Formula, Symmetry, System, Theory, Remark, Result
Sr5Ac2Te7S, Immm, -, ML-r2SCAN+rVV10, -, heat capacity per unit mass at constant volume and 298 K 0.204 J/g·K
Co1 Mo1 Si2, R3̄c, -, ML-DFT-r2SCAN, -, minimum unscreened ħω_p over polarizations 3.54 eV
Al2 O4 Sr1, P2₁2₁2₁, -, ML-DFT-HSE06, -, index of refraction 1.645
Al2 Ba1 O4, Ama2, -, ML-DFT-r2SCAN, -, polaron effective mass m*p (electron) 0.97 m_0
N1 Sb1 Sr2 Zn1, P2₁/m, at 300 K, ML-r2SCAN+rVV10, -, heat-carrier mean free path (median) 26.0 nm
Nb3 Sn1(100), P4/mmm, -, ML-DFT-r2SCAN, -, mean of the two principal surface stresses (tension positive) 2.20 N/m
C₂H₁₂F₆N₂O₆As₂Th₂, P1̄, -, ML-r2SCAN+rVV10 and HSE06, -, electronic polarizability αe 15.2 Å³ per formula unit
As8 B16 P7 Sb1, I4̄, -, ML-DFT-r2SCAN, -, rate of change of the band gap with pressure -6 meV/GPa
As1 Cl6 Fr2 Na1, Fm3̄m, -, ML-r2SCAN+rVV10, -, electron density-of-states effective mass 1.46 m_0
rhombohedral WSe₂ (0001) covered by orthorhombic Ta₃N₅ (110), -, -, ML-r2SCAN+rVV10 with HSE06 band edges, -, conduction band offset (Ta₃N₅ relative to WSe₂) 0.08 eV
Al7 Au3 Be1, R3̄c, -, ML-DFT-r2SCAN, -, cohesive energy with SOC 3.94 eV/atom
R-3c LaAlO3(0001) on I4/mmm Ba2HfS4(001), -, -, ML-r2SCAN+rVV10, -, shortest nearest-neighbor distance across the interface 2.63 Å
Ba3 F12 Ga1 In1, Pnnm, Ga self-interstitial (Gaᵢ), ML-DFT-HSE06, further charges may be stable, acceptor level (0/−) below Ec 1.50 eV
Ta2RuAuIn2, I-42d, -, ML-DFT-r2SCAN, -, electron effective mass along c 0.91 m_0
Bi2 Ga1 K2 Rb1, Ibam, -, ML-r2SCAN+rVV10 shifted to the HSE06 gap, -, zero-frequency electronic birefringence Δn(0) 0.38
LaZnPd2, Pmmn, -, ML-DFT-r2SCAN, -, CIELAB lightness L* 75.2
B1 C1 Co1 Sc1, Pnma, -, ML-DFT-r2SCAN, -, phonon contribution to the Helmholtz free energy (T = 298 K) 55 meV per atom
Al8 Pd4 Sc1, I4/mmm, -, ML-DFT-r2SCAN, -, √⟨v_F²⟩ 6.33 ×10⁵ m/s
Se1 Zr2, Pnnm, -, ML-DFT-r2SCAN, -, R at λ = 450 nm 47.9 %
Pt3Mo, P4/mbm, -, ML-DFT-r2SCAN, -, cohesive energy per atom 5.88 eV/atom
Nb12 O25, Pmn2₁, -, ML-r2SCAN+rVV10, -, cell volume per atom 12.4 A^3/atom
C2 S1 Sc4 Zn1, P6̄m2, -, ML-DFT-r2SCAN, -, ρ × λ (best axis) 21.2 ×10⁻¹⁶ Ω m²
Y4MgBa5, P4/mmm, -, ML-DFT-r2SCAN, -, absorption cross section per unit volume of a small sphere in water from 400 to 700 nm 30.6 μm²/μm³
Mo1 Si4, Im3̄m, -, ML-DFT-r2SCAN, -, vl 7.65 km/s